Surrogate-model predictions

We ran ML-estimated r2SCAN meta-GGA on C-vacancy-assisted migration of C-site S in SiC (space group #216) (3C, doubly positive) and found that its migration barrier is 5.26 eV.
We ran ML-estimated r2SCAN meta-GGA on interstitial Ta diffusion in WSe2 (space group #194) (bulk 2H, doubly positive) and found that its migration barrier is 1.73 eV.
When O-vacancy-assisted migration of O-site I in MgO (space group #225) (rock-salt, singly positive) is calculated with ML-HSE06 hybrid DFT, the migration barrier is 4.53 eV.
When F-vacancy-assisted migration of F-site Cl in CaF2 (space group #225) (fluorite-type, singly positive) is calculated with ML-estimated r2SCAN meta-GGA, the migration barrier is 1.88 eV.
When interstitial Se diffusion in GeO2 (space group #136) (rutile, net charge 0) is calculated with ML-predicted r2SCAN meta-GGA, the migration barrier is 0.75 eV.
We ran ML-estimated r2SCAN meta-GGA on interstitial Br diffusion in Sc2O3 (space group #206) (bixbyite, triply positive) and found that its migration barrier is 1.9 eV.
We ran ML-estimated r2SCAN meta-GGA on interstitial Ta diffusion in ZnSe (space group #216) (zinc-blende, net charge +5) and found that its migration barrier is 1.99 eV.
When interstitial H diffusion in In2O3 (space group #206) (bixbyite, singly negative) is calculated with ML-r2SCAN meta-GGA, the migration barrier is 1.36 eV.
When P-vacancy-assisted migration of P-site O in GaP (space group #216) (zinc-blende, doubly positive) is calculated with ML-estimated r2SCAN meta-GGA, the migration barrier is 2.55 eV.
We ran ML-r2SCAN meta-GGA on Ru migration by the interstitial mechanism in Al2O3 (space group C2/m) (θ-phase, charge +2) and found that its migration barrier is 1.24 eV.
We ran ML-predicted r2SCAN meta-GGA on interstitial W diffusion in ZrO2 (space group #137) (tetragonal, net charge 0) and found that its migration barrier is 1.82 eV.
We ran ML-r2SCAN meta-GGA on Cr migration by the interstitial mechanism in YF3 (space group Pnma) (orthorhombic, charge +3) and found that its migration barrier is 1.86 eV.
We ran surrogate r2SCAN meta-GGA on Al migration by the vacancy mechanism in CoSi2 (space group Fm-3m) (fluorite-type, on Si's site, paired with a vacancy of Si) and found that its migration barrier is 1.96 eV.
We ran ML-r2SCAN meta-GGA on interstitial Mn diffusion in HfO2 (space group #29) (polar orthorhombic, doubly positive) and found that its migration barrier is 2.72 eV.
When W migration by the interstitial mechanism in Y2O3 (space group Ia-3) (bixbyite, charge 0) is calculated with ML-estimated r2SCAN meta-GGA, the migration barrier is 1.7 eV.
When La migration by the interstitial mechanism in YOF (space group R-3m) (rhombohedral, charge +3) is calculated with ML-r2SCAN meta-GGA, the migration barrier is 2.33 eV.